Estimated by a model fitted to DFT

When tetragonal CoPt(001) grown on cubic GaP(110) is calculated with surrogate r2SCAN+rVV10 (remark: this method failed a lab check: work of separation), the W_sep is 3.28 J/m².

We ran surrogate r2SCAN+rVV10 on orthorhombic GeF₂(011) grown on rhombohedral TlBiTe₂(101̄4) and found that its W_sep is 0.3 J/m².

When tetragonal CdAs₂(100) grown on cubic Ge(111) is calculated with surrogate r2SCAN+rVV10, the W_sep is 1.19 J/m².

When Pt(001) on a NbB(111) (CrB structure) substrate is calculated with surrogate r2SCAN+rVV10 (remark: this method has passed no lab check, and failed one on pairs that react), the W_sep is 5.5 J/m².

When hexagonal YGa₂(112̄0) grown on trigonal Ge₂Sb₂Te₅(0001) is calculated with surrogate r2SCAN+rVV10 (remark: this method failed a lab check: work of separation), the W_sep is 0.99 J/m².

We ran surrogate r2SCAN+rVV10 on tetragonal BaS₃(100) grown on rhombohedral RbHoS₂(0001) and found that its W_sep is 0.44 J/m².

We ran surrogate r2SCAN+rVV10 on trigonal Ti₆O(101̄0) grown on SiO₂(001) [P4₁2₁2] (remark: this method failed a lab check: work of separation) and found that its W_sep is 3.64 J/m².

When hexagonal Mg(101̄0) grown on orthorhombic W₂C(101) is calculated with surrogate r2SCAN+rVV10, the W_sep is 2.94 J/m².

When Pnma FeB(110) on Fm-3m Ni(111) is calculated with surrogate r2SCAN+rVV10, the W_sep is 3.88 J/m².

We ran surrogate r2SCAN+rVV10 on Os(0001) on a BN(110) (zinc blende structure) substrate (remark: this method failed its lab check) and found that its W_sep is 2.35 J/m².

We ran surrogate r2SCAN+rVV10 on P6/mmm LaGa2(0001) on Pnma Sb2S3(100) (remark: this method failed a lab check: work of separation) and found that its W_sep is 2.45 J/m².

We ran surrogate r2SCAN+rVV10 on α-W(110) grown on rhombohedral RbPrSe₂(101̄4) (remark: this method failed a lab check: work of separation) and found that its W_sep is 1.39 J/m².

When cubic SrTl(110) grown on monoclinic La₂Si₂O₇(011) is calculated with surrogate r2SCAN+rVV10 (remark: this method failed a lab check: work of separation), the W_sep is 1.39 J/m².

When tetragonal CuInSe₂(101) grown on cubic NaBr(110) is calculated with surrogate r2SCAN+rVV10, the W_sep is 0.28 J/m².

We ran surrogate r2SCAN+rVV10 on P6222 TaGe2(0001) on P6/mmm NbAu2(11-20) and found that its W_sep is 3.47 J/m².

We ran surrogate r2SCAN+rVV10 on rhombohedral Bi₂Te₂S(0001) grown on rhombohedral GeTe(112̄0) and found that its W_sep is 0.31 J/m².

We ran surrogate r2SCAN+rVV10 on spinel MgSc₂S₄(110) grown on cubic antiperovskite K₃AuO(110) and found that its W_sep is 1.32 J/m².

We ran surrogate r2SCAN+rVV10 on face-centered cubic Ag(100) grown on tetragonal Sn(110) and found that its W_sep is 1.62 J/m².

When delafossite PtCoO₂(011̄2) grown on tetragonal Sn(110) is calculated with surrogate r2SCAN+rVV10, the W_sep is 1.68 J/m².

We ran surrogate r2SCAN+rVV10 on antiperovskite Ti₃InN(111) grown on hexagonal Ta₃AlC₂(0001) and found that its W_sep is 4.93 J/m².

We ran surrogate r2SCAN+rVV10 on cubic SrS(100) grown on CsCl-type TlCl(110) and found that its W_sep is 0.6 J/m².

When cubic TiIr₃(100) grown on cubic RbCl(100) is calculated with surrogate r2SCAN+rVV10 (remark: this method failed a lab check: work of separation), the W_sep is 0.46 J/m².

When Ru(0001) on a ZrO2-ended BaZrO₃(001) (cubic perovskite structure) substrate is calculated with surrogate r2SCAN+rVV10 (remark: this method failed a lab check: a work of adhesion's change between two substrates), the W_sep is 1.43 J/m².

When fcc Au(100) grown on cubic LaZn(110) is calculated with surrogate r2SCAN+rVV10, the W_sep is 2.88 J/m².

We ran surrogate r2SCAN+rVV10 on fluorite ThO₂(111) grown on trigonal SrMg₂As₂(101̄1) and found that its W_sep is 0.66 J/m².

When bcc Na(100) grown on orthorhombic RuSb₂(110) is calculated with surrogate r2SCAN+rVV10 (remark: this method failed a lab check: work of separation), the W_sep is 1.18 J/m².

We ran surrogate r2SCAN+rVV10 on Au(111) on a GaN(101̄0) (wurtzite structure) substrate (remark: this method failed its lab check) and found that its W_sep is 1.6 J/m².

When hexagonal Re(0001) grown on fcc Au(100) is calculated with surrogate r2SCAN+rVV10, the W_sep is 3.3 J/m².

We ran surrogate r2SCAN+rVV10 on R-3m Pt2Te3(0001) on Pm-3n W(111) and found that its W_sep is 2.81 J/m².

We ran surrogate r2SCAN+rVV10 on WC-type MoP(0001) grown on chalcopyrite-type CuPN₂(110) (remark: this method failed a lab check: work of separation) and found that its W_sep is 3.42 J/m².

When Os(0001) on a WC-ended W₂C(110) (ζ-Fe2N structure) substrate is calculated with surrogate r2SCAN+rVV10 (remark: this method has passed no lab check, and failed one on pairs that react), the W_sep is 4.73 J/m².

When cubic ZrRu(100) grown on WC-type MoP(101̄1) is calculated with surrogate r2SCAN+rVV10, the W_sep is 4.09 J/m².